Predictions of a model fitted to DFT for known or invented materials (not first-principles results)

With ML-r2SCAN, we obtain for ZnCo₅Sc₂B₂ (P4/mbm, tetragonal) an absorptive part of the interband relative permittivity at 1.25 eV of 25.5.
With ML-r2SCAN, we obtain for Cr₄Ca₅ (C2/m, monoclinic) an absorptive part of the interband relative permittivity at 1.25 eV of 20.7.
With ML-r2SCAN, we obtain for AgInZn₄ (R3m, rhombohedral) an absorptive part of the interband relative permittivity at 1.25 eV of 50.4.
Calculations on Al₂CuCo₉ (P4/mmm, tetragonal) with ML-r2SCAN yield an absorptive part of the interband relative permittivity at 1.25 eV of 33.0.
Calculations on Ni₆Y₃Sb₂ (Im3̄m, cubic) with ML-r2SCAN yield an absorptive part of the interband relative permittivity at 1.25 eV of 35.3.
Calculations on In3BiSb3Te2 (P4/mmm) with ML-r2SCAN+rVV10 yield an absorptive part of the interband relative permittivity at 1.25 eV of 37.9.
With ML-r2SCAN, we obtain for SnPtSb (P2₁/c, monoclinic) an absorptive part of the interband relative permittivity at 1.25 eV of 20.5.
Calculations on Sc₂Rh₃Mg₂ (Cm, monoclinic) with ML-r2SCAN yield an absorptive part of the interband relative permittivity at 1.25 eV of 30.3.
Calculations on In₃NbSb₆Se₅ (Cm, monoclinic) with ML-r2SCAN+rVV10 yield an absorptive part of the interband relative permittivity at 1.25 eV of 13.1.
With ML-r2SCAN, we obtain for Ti4ZnSi2S (P-6m2) an absorptive part of the interband relative permittivity at 1.25 eV of 27.0.
Calculations on Nb₄Sc₂Sb₅ (Ibam, orthorhombic) with ML-r2SCAN yield an absorptive part of the interband relative permittivity at 1.25 eV of 24.5.
With ML-r2SCAN, we obtain for La₄Er₄Ge₅RuAu (R3, rhombohedral) an absorptive part of the interband relative permittivity at 1.25 eV of 22.7.
Calculations on In₃Ru₄ (Immm, orthorhombic) with ML-r2SCAN yield an absorptive part of the interband relative permittivity at 1.25 eV of 36.8.
Calculations on Zn₄CuLa₂Ge₃ (P4̄m2, tetragonal) with ML-r2SCAN yield an absorptive part of the interband relative permittivity at 1.25 eV of 27.2.
Calculations on Au2Pd4Al5 (Fmmm) with ML-r2SCAN yield an absorptive part of the interband relative permittivity at 1.25 eV of 19.7.
With ML-r2SCAN, we obtain for Ca2CoSb3 (I4/m) an absorptive part of the interband relative permittivity at 1.25 eV of 21.8.